# Machine-learning estimates for possibly hypothetical materials (not calculations)

Calculations on TaPO₅ [Pnma, orthorhombic] with ML-hybrid DFT (HSE06) yield an optical dielectric constant of 3.26.

With ML-hybrid DFT (HSE06), we obtain for LiNbSiO₅ [P2₁/c, monoclinic] an optical dielectric constant of 3.49.

Calculations on Ca₂Mn₂Sb₂O [P6₃/mmc, hexagonal] with ML-r2SCAN+rVV10 and PBEsol+U yield an optical dielectric constant of 10.8.

With ML-DFT (r2SCAN), we obtain for CuMgInTe₃ [Cm, monoclinic] a high-frequency dielectric constant ε_∞ (r2SCAN) of 8.5.